A machine-learned model estimated all of the following values to approximate the stated functional; they are not calculations or measurements. Some random noise has been added.

ML-predicted r²SCAN+rVV10 | an overlayer of Pt (111) on Ta3N5 (110) with 1.1e15 O atoms per square centimetre at the buried interface (remark: this method failed its lab check) | relaxed work of separation | about 1.5 J m⁻²
For the segregation energy (minimum dopant energy over interface sites minus its energy within the semiconductor) for H at an interstitial site at the plane of contact between Pt2Sn3 and Si (001) (remark: an idealized interface), the ML-predicted DFT (r2SCAN) value is about -1.1 eV.
Here the binding energy (positive if they attract) (between neutral defects) for a nearest-neighbor Hfᵢ–Fᵢ pair in cubic carbon (Fd3̄m) is given by ML-predicted hybrid DFT (HSE06) as 5.12 eV.
According to ML-predicted hybrid DFT (HSE06), the full dissociation energy (cost of separating the cluster into a vacancy and individual dopants, all neutral) for the dopant-decorated vacancy Se3BiV in diamond-cubic Ge (Fd-3m) equals 8.4 eV.
